Neural-network predictions for materials that may not exist (not simulated directly):

[ML-HSE06] CrAlMnO5 (space group Cmc2_1): ε_inf = 4.91
[ML-r²SCANh] calcium metavanadate (space group R-3m): ε_inf = 3.63
[ML-r²SCAN] magnesium sulfate (space group P6_222): r2SCAN electronic dielectric constant = 2.29
[ML-HSE06] magnesium arsenate (space group Cmce): ε_inf = 2.88
[ML-HSE06, on the structure from r²SCAN+U] MoGaNa2O4 (space group R-3m): ε_inf = 3.87
[ML-r²SCAN] Rb3Tl3CdF8 (space group R-3m): ε_inf = 2.61
[ML-HSE06, on the structure from r²SCAN+rVV10] Pd3Sb2S8 (space group P-3m1): ion-clamped dielectric constant from the HSE06 hybrid functional = 7.24
[ML-HSE06] Ge2OF5 (space group C2/m): ε_inf = 2.53